Approximate values: calculated results with some random noise added.

When B for Si in plane 1 (site 1, with 3 Co and 2 Si as neighbours) at a contact of amorphous Co0.50Si0.50 on Si, sample 1 is treated with approximate HSE06 (VASP, unrelaxed, k points: 2), the segregation energy E_seg from the bulk is -0.86 eV.
Density functional theory with approximate r2SCAN (VASP, relaxed) puts the change in n-type Schottky barrier height for B for Si in the film (site 9, with 6 Ti and 2 Si as neighbours) at a contact of amorphous Ti0.50Si0.50 on Si, sample 8 at about 0.08 eV.
Evaluating the energy of the highest-lying transition state in which the impurity atom moves for diffusion of O-site F via O vacancies in θ-Al2O3 (1+ charge state) (remark: At the highest saddle the closed shell isn't the lowest electronic state) with approximate r2SCAN gives about 3.7 eV.
The binding energy Eb for neutral defects (positive if bound) obtained with approximate HSE06 for an As–Si defect pair (As_N–Si_Ga) in wurtzite GaN (P63mc) is 0.0 eV.
Entry for aluminum niobate (001) (C2/m) deposited on molybdenum trioxide (100) (Pnma): approximate r2SCAN+rVV10 with HSE06 band edges electron barrier from MoO3 into AlNbO4 = 3.26 eV.
With the approximate PBE0 functional, the (+1/0) level relative to the valence band maximum for a Mg–Ti defect pair (Mg_Hf–Ti_Hf) in monoclinic ordered Hf0.5Zr0.5O2 (Pc, compositionally ordered alloy) (remark: the host may rearrange around Mg_Hf–Ti_Hf(+1)) works out to 1.63 eV.
Method: approximate HSE06; property: metastable (0/-1) level relative to the valence band maximum; structure: a N–vacancy defect pair (N_Te–v_Te) in cubic ZnTe (remark: the host may rearrange around N_Te–v_Te(-1); N_Te–v_Te can rearrange into a lower defect); value: 0.69 eV.
